Estimates, from a fitted model

ML-estimated ΔH_f [eV/atom]:
Bi2AgNbO6: -1.68
Li3Sb2H13: 0.04
Fe3H4: 0.00
Dy0.12Tm0.88Al2: -0.51
BaNi4: -0.04
tetragonal Te0.15Ti0.85O2 (P43212, no. 96): -2.93
tetragonal Hf5Si4 (P41212, no. 92): -0.88
K3MgTiB2F15: -3.33
K2Al4W3S16: -0.96
In2Lu3: -0.50
Sr3MoO6: -2.85
tetragonal Y3Si (I4/mcm, no. 140): -0.55
Sm2BiBr9: -1.65
B2Se3: -0.23
SrKI3: -1.85
ZnMg: -0.12